Estimated by a model fitted to DFT

At the ML-estimated HSE level, C on N's site next to Y on Si's site in β-Si3N4 in P63/m shows a binding energy (positive if they attract) (C_N(-1) + Y_Si(-1) → C_N–Y_Si(-2)) of -1.26 eV.
According to surrogate HSE, the $\mathrm{C_{O}}$–$\mathrm{Zr_{Sc}}$ complex in cubic Sc$_{2}$O$_{3}$ in Ia-3 (remark: shallow levels aren't counted) has a transition level above valence band (+1/0) of 2.89 eV.
At the surrogate HSE level, the $\mathrm{Ga_{Al}}$–$\mathrm{Sn_{Al}}$ complex in wurtzite AlN in P6$_{3}$mc shows a binding energy (positive if they attract) (between neutral defects) of 0.01 eV.
At the ML-predicted HSE level, a vacancy of Si next to interstitial Na in α-quartz SiO2 in P3221 shows a binding energy (positive if they attract) (v_Si(-3) + Na_i(+1) → v_Si–Na_i(-2)) of 4.91 eV.
At the ML-predicted HSE level, the $\mathrm{Ba_{Zr}}$–$\mathrm{In_{Zr}}$ complex in ordered Hf$_{0.5}$Zr$_{0.5}$O$_{2}$ in Pc (an ordered alloy) (remark: shallow levels aren't counted) shows a transition level above valence band (0/-1) of 0.92 eV.
At the surrogate HSE level, the $\mathrm{Ga_{Ti}}$–$\mathrm{Se_{O}}$ complex in rutile (TiO$_{2}$) shows a binding energy (positive if they attract) (Fermi level at the host's own trapped hole's level) of 1.13 eV.
According to estimated HSE, $\mathrm{Ag_{i}}$ diffusion in HfO$_{2}$ in Pca2$_{1}$ (polar orthorhombic, charge state -1) has a migration barrier of 1.25 eV.
At the ML-predicted HSE level, the $\mathrm{Fe_{i}}$–$\mathrm{Ni_{i}}$ complex in cubic GaP shows a binding energy (positive if they attract) (Fe_i(+1) + Ni_i(0) → Fe_i–Ni_i(+1)) of 0.26 eV.
At the surrogate HSE level, Be on Zr's site next to Cl on O's site in monoclinic ZrO2 in P21/c (remark: shallow levels aren't counted) shows a transition level above valence band (+3/+1) of 0.7 eV.
At the ML-predicted r²SCAN level, $\mathrm{Mn_{i}}$ diffusion in GeO$_{2}$ in P4$_{2}$/mnm (rutile, charge state +1) shows a migration barrier of 0.65 eV.
According to estimated HSE, the $\mathrm{C_{F}}$–$\mathrm{Li_{Ca}}$ complex in CaF$_{2}$ in Fm-3m has a binding energy (positive if they attract) (C_F(0) + Li_Ca(-1) → C_F–Li_Ca(-1)) of 0.7 eV.
According to ML-HSE, the $\mathrm{Fe_{Sn}}$–$\mathrm{P_{Sn}}$ complex in alpha-SnO in P4/nmm has a binding energy (positive if they attract) (Fermi level at the conduction band's bottom) of 0.24 eV.
At the ML-HSE level, the $\mathrm{Sc_{B}}$–$\mathrm{C_{i}}$ complex in h-BN in P6$_{3}$/mmc (remark: shallow levels aren't counted) shows a transition level above valence band (+1/0) of 1.92 eV.
At the ML-r²SCAN level, Se migration by the interstitial mechanism in Ga2O3 in C2/m (β-phase, charge +2) shows a migration barrier of 0.66 eV.
According to ML-predicted HSE, As on N's site next to Ga on N's site in wurtzite GaN in P63mc has a binding energy (positive if they attract) (As_N(0) + Ga_N(+4) → As_N–Ga_N(+4)) of 0.79 eV.
According to ML-predicted HSE, the $\mathrm{K_{Si}}$–$\mathrm{Sc_{C}}$ complex in 4H-SiC in P6$_{3}$mc has a binding energy (positive if they attract) (Fermi level at the conduction band's bottom) of 0.08 eV.